Estimates for ideal, clean interfaces

Nb3Si2(100)/Pd4Se(001) junction by ML-r²SCAN+rVV10 -> work of separation 4.76 J/m²
C2/m Ta2Te3(20-1) on Pm-3m Sc3InN(100) by ML-r²SCAN+rVV10 -> work of separation 1.26 J/m²
HfRu(100)/Ti3AlN(110) junction by ML-r²SCAN+rVV10 -> work of separation 5.3 J/m²
ZrIr3(100)/MgAg(111) junction by ML-r²SCAN+rVV10 -> work of separation 3.77 J/m²
Pt2Ge(10-10)/YbSi2(11-21) junction by ML-r²SCAN+rVV10 -> work of separation 3.2 J/m²
Ti8C5(01-15)/Nb2B3(010) junction by ML-r²SCAN+rVV10 -> work of separation 4.38 J/m²
LiGa(110)/PrMg(110) junction by ML-r²SCAN+rVV10 -> work of separation 1.61 J/m²
TiGa3(112)/Y2MoO6(010) junction by ML-r²SCAN+rVV10 (remark: this method failed a lab check: work of separation) -> work of separation 1.76 J/m²
V3S(101)/WTe2(001) junction by ML-r²SCAN+rVV10 -> work of separation 1.24 J/m²
P4/mmm CoPt(001) on P6/mmm YSi2(11-20) by ML-r²SCAN+rVV10 -> work of separation 3.89 J/m²
Fd-3m LaRh2(111) on Fm-3m ScB12(111) by ML-r²SCAN+rVV10 -> work of separation 4.58 J/m²
P-62m TaN(10-10) on P-6m2 WC(10-11) by ML-r²SCAN+rVV10 -> work of separation 4.63 J/m²
CrB(111)/AuSn4(001) junction by ML-r²SCAN+rVV10 -> work of separation 1.64 J/m²
I41/a CaZnF4(112) on P-3m1 MgBr2(0001) by ML-r²SCAN+rVV10 -> work of separation 0.26 J/m²
TaSb2(001)/Cs2S(101) junction by ML-r²SCAN+rVV10 (remark: this method failed a lab check: work of separation) -> work of separation 0.63 J/m²
K(110)/PtSi(011) by ML-r²SCAN+rVV10 (remark: this method has passed no lab check, and failed one on pairs that react) -> work of separation 1.44 J/m²
Tc(0001)/CoSi2(111) junction by ML-r²SCAN+rVV10 -> work of separation 4.18 J/m²
Nb(111)/HfMo2(111) junction by ML-r²SCAN+rVV10 -> work of separation 5.19 J/m²
Ca(110)/PrPt2(110) junction by ML-r²SCAN+rVV10 -> work of separation 2.46 J/m²
Pm-3m HoHg(110) on Fm-3m Al(111) by ML-r²SCAN+rVV10 -> work of separation 1.98 J/m²
Ti2O(01-11)/Sn(101) junction by ML-r²SCAN+rVV10 -> work of separation 2.1 J/m²
LiPb(10-11)/BaMoO4(001) junction by ML-r²SCAN+rVV10 (remark: this method failed a lab check: work of separation) -> work of separation 0.78 J/m²
Pm-3m Ni3Si(111) on R-3c Cr2O3(0001) by ML-r²SCAN+rVV10 (remark: this method failed a lab check: work of separation) -> work of separation 1.86 J/m²
hexagonal La(0001)/Hf3Al3C5(0001) junction by ML-r²SCAN+rVV10 -> work of separation 2.31 J/m²